{"compound": "monoclinic As₂Te₃(001) on hexagonal WC(10-10)", "method": "ML-r2SCAN+rVV10", "remark": "this method failed a lab check", "work of separation [J/m²]": 1.2}
{"compound": "tetragonal NbO₂(101) on hexagonal Ti(10-10)", "method": "ML-r2SCAN+rVV10", "remark": "this method failed a lab check", "work of separation [J/m²]": 4.0}
{"compound": "hexagonal C(0001) on tetragonal ThOTe(001)", "method": "ML-r2SCAN+rVV10", "remark": "this method failed a lab check", "work of separation [J/m²]": 0.3}
{"compound": "I-4 ZnIn2Se4(100) on Fd-3m Ge(100), fit 2", "method": "ML-r2SCAN+rVV10", "remark": "this method failed a lab check", "work of separation [J/m²]": 1.1}
{"compound": "tetragonal Ca₄Sb₂O(001) on tetragonal Ca₄As₂O(101)", "method": "ML-r2SCAN+rVV10", "remark": "this method failed a lab check", "work of separation [J/m²]": 1.0}
{"compound": "tetragonal Sn(101) on tetragonal CaO₂(001)", "method": "ML-r2SCAN+rVV10", "remark": "this method failed a lab check", "work of separation [J/m²]": 2.4}
{"compound": "antifluorite Rh₂P(100) on bcc W(100)", "method": "ML-r2SCAN+rVV10", "remark": "this method failed a lab check", "work of separation [J/m²]": 6.2}
{"compound": "Cmmm Nb5B6(010) on I4/m Ti5Te4(110)", "method": "ML-r2SCAN+rVV10", "remark": "this method failed a lab check", "work of separation [J/m²]": 2.3}
{"compound": "β-K₂SO₄(010) on cubic ScNiBi(110)", "method": "ML-r2SCAN+rVV10", "remark": "this method failed a lab check", "work of separation [J/m²]": 0.7}
{"compound": "Pm-3m ScF3(100) on Pm-3m SrTiO3(100)", "method": "ML-r2SCAN+rVV10", "remark": "this method failed a lab check", "work of separation [J/m²]": 1.4}
{"compound": "hexagonal WC(10-10) on cubic Y₂Ti₂O₇(110)", "method": "ML-r2SCAN+rVV10", "remark": "this method failed a lab check", "work of separation [J/m²]": 0.9}
{"compound": "Fm-3m Ag(111) on Cmc21 Si2N2O(110)", "method": "ML-r2SCAN+rVV10", "remark": "this method failed a lab check", "work of separation [J/m²]": 1.3}